Estimated by a model fitted to DFT

Calculations on a defect pair of an interstitial vanadium atom and a substitutional zirconium impurity at the silicon site in alpha-quartz silica (space group P3$_{2}$21, #154) with ML-estimated hybrid DFT (HSE06) yield a binding energy for Zr$_{\mathrm{Si}}^{0}$ + vanadium$_{\mathrm{i}}^{-}$ → (Zr$_{\mathrm{Si}}$-vanadium$_{\mathrm{i}}$)$^{-}$ (positive means attraction) of 1.11 eV.
With estimated hybrid DFT (HSE06), we obtain for C on Hf's site next to interstitial Na in monoclinic HfO2 (space group P21/c) a binding energy for n-type limit, E$_{F}$ = E$_{c}$ (positive means attraction) of 2.58 eV.
Calculations on B on Si's site next to interstitial Cl in diamond cubic Si (space group Fd-3m) with ML-predicted hybrid DFT (HSE06) yield a binding energy for B$_{\mathrm{Si}}^{-}$ + Cl$_{\mathrm{i}}^{+}$ → (B$_{\mathrm{Si}}$-Cl$_{\mathrm{i}}$)$^{0}$ (positive means attraction) of 0.77 eV.
Calculations on a vacancy of Zr next to interstitial Fe in HfZrO4 (space group Pc) (an ordered alloy) with surrogate hybrid DFT (HSE06) (remark: shallow levels aren't counted) yield a (4-/3-) CTL above the VBM of 4.99 eV.
Calculations on a defect pair of an interstitial carbon atom and a substitutional carbon impurity at the aluminum site in wurtzite aluminum nitride with ML-hybrid DFT (HSE06) yield a binding energy for C$_{\mathrm{Al}}^{+}$ + C$_{\mathrm{i}}^{2-}$ → (C$_{\mathrm{Al}}$-C$_{\mathrm{i}}$)$^{-}$ (positive means attraction) of 4.89 eV.
Calculations on Fe on Zr's site next to interstitial F in monoclinic ZrO2 (space group P21/c) with surrogate hybrid DFT (HSE06) (remark: shallow levels aren't counted) yield a (2-/-) CTL above the VBM of 1.87 eV.
Calculations on N on O's site next to interstitial Co in β-Ga2O3 (space group C2/m) with ML-estimated hybrid DFT (HSE06) (remark: shallow levels aren't counted) yield a (3+/4+) CTL above the VBM of 0.51 eV.
Calculations on a defect pair of a vacancy on the oxygen sublattice and a substitutional tungsten impurity at the aluminum site in sapphire (alumina) with ML-predicted hybrid DFT (HSE06) (remark: shallow levels aren't counted) yield a (+/2+) CTL above the VBM of 3.51 eV.
With ML-predicted DFT (r2SCAN), we obtain for Ru migration by the interstitial mechanism in GaN (space group P63mc) (wurtzite, charge 0) a migration barrier of 1.28 eV.
Calculations on a defect pair of a substitutional phosphorus impurity at the carbon site and a substitutional cadmium impurity at the silicon site in β-silicon carbide with ML-hybrid DFT (HSE06) (remark: shallow levels aren't counted) yield a (0/+) CTL above the VBM of 0.26 eV.
With ML-predicted hybrid DFT (HSE06), we obtain for a defect pair of an interstitial potassium atom and an interstitial fluorine atom in zincblende gallium arsenide a binding energy for p-type limit, E$_{F}$ = E$_{v}$ (positive means attraction) of 0.12 eV.
Calculations on a defect pair of a substitutional tantalum impurity at the silicon site and a substitutional selenium impurity at the nitrogen site in β-silicon nitride (space group P6$_{3}$/m, #176) with ML-hybrid DFT (HSE06) (remark: shallow levels aren't counted) yield a (2-/-) CTL above the VBM of 4.79 eV.